## non-crystalline Se0.47As0.41Zr0.07In0.05
ML-r2SCAN+rVV10 results
remark: a learned potential made the glass
Young's modulus E: 21.8 GPa

## non-crystalline Sn0.59Si0.26W0.15O2.15
ML-r2SCAN+rVV10 results
remark: a learned potential made the glass
Young's modulus E: 83 GPa

## a-Fe0.93Ti0.07
ML-DFT (r2SCAN) results
remark: a learned potential made the glass; the modulus is about 15% above a fully relaxed glass's
Young's modulus E: 143 GPa

## amorphous Co52Fe23Zr25
ML-DFT (r2SCAN) results
remark: a learned potential made the glass; the modulus is about 15% above a fully relaxed glass's
Young's modulus E: 126 GPa

## non-crystalline Ca0.54Si0.25Ba0.21O1.25
ML-r2SCAN+rVV10 results
remark: a learned potential made the glass
Young's modulus E: 62 GPa

## amorphous Si88P9N3 oxide
ML-r2SCAN+rVV10 results
remark: a learned potential made the glass
Young's modulus E: 67 GPa

## amorphous Al68W25Ga7 oxide
ML-r2SCAN+rVV10 results
remark: a learned potential made the glass
Young's modulus E: 98 GPa

## non-crystalline As0.41Ti0.4Se0.19
ML-r2SCAN+rVV10 results
remark: a learned potential made the glass
Young's modulus E: 70 GPa

## non-crystalline C0.59B0.21N0.2 (ρ = 2.475 g/cm³)
ML-r2SCAN+rVV10 results
remark: a learned potential made the glass
Young's modulus E: 296 GPa

## non-crystalline Ga0.65Se0.24P0.11
ML-r2SCAN+rVV10 results
remark: a learned potential made the glass
Young's modulus E: 68 GPa

## amorphous Si74Ca26 oxynitride with 62% N
ML-r2SCAN+rVV10 results
remark: a learned potential made the glass
Young's modulus E: 140 GPa

## a-Co0.55Ti0.45
ML-DFT (r2SCAN) results
remark: a learned potential made the glass; the modulus is about 15% above a fully relaxed glass's
Young's modulus E: 129 GPa